| compound | method | remark | conduction offset (film less substrate) [eV] |
|---|---|---|---|
| P21/m HfSe3(10-1) on F-43m CdSe(110) | ML-r2SCAN+rVV10 with HSE06 band edges | - | 0.34 |
| strontium hydride chloride (001)/ε-GaSe(0001) interface | ML-r2SCAN+rVV10 with HSE06 band edges | - | 1.89 |
| calcium selenide (100)/germanium(111) interface, lattice match 2 | ML-r2SCAN+rVV10 with HSE06 band edges | - | 0.29 |
| calcium fluoride (111)/lead bromide (101) interface | ML-r2SCAN+rVV10 with HSE06 band edges | - | 3.53 |
| rubidium hexachlorotellurate (100)/NdCuS2(001) interface | ML-r2SCAN+rVV10 with HSE06 band edges | 4f levels left out | -0.67 |
| bismuth tantalate (010)/Ca3BiN(100) interface | ML-r2SCAN+rVV10 with HSE06 band edges | - | -0.27 |
| indium phosphate (011)/cubic germanium telluride (100) interface | ML-r2SCAN+rVV10 with HSE06 band edges | - | 0.46 |
| Pnma BaCl2(001) on Fm-3m NaCl(100) | ML-r2SCAN+rVV10 with HSE06 band edges | - | 0.04 |
| Pbam Bi2Al4O9(100) on F-43m ZnS(110) | ML-r2SCAN+rVV10 with HSE06 band edges | - | -0.27 |
| neodymium niobate (010)/gallium phosphide (110) interface | ML-r2SCAN+rVV10 with HSE06 band edges | 4f levels left out | -0.34 |
| Pa-3 SrN2O6(111) on I4/mmm OsAl2(101), fit 3 | ML-r2SCAN+rVV10 with HSE06 band edges | - | 0.04 |
| aluminum antimonide (110)/HgCdTe2(100) [zincblende (110)] interface | ML-r2SCAN+rVV10 with HSE06 band edges | - | 1.26 |
| P-3m1 PtS2(0001) on Fm-3m NaCl(100) | ML-r2SCAN+rVV10 with HSE06 band edges | - | -3.76 |
| hexagonal molybdenum disulfide (0001)/magnesium niobate (100) interface | ML-r2SCAN+rVV10 with HSE06 band edges | - | -3.21 |
| R-3m LiRhO2(0001) on P-31m PbSb2O6(11-20), fit 3 | ML-r2SCAN+rVV10 with HSE06 band edges | - | 1.46 |
| bismuth oxyselenide (112)/monoclinic hafnium oxide (10-1) interface | ML-r2SCAN+rVV10 with HSE06 band edges | - | -2.93 |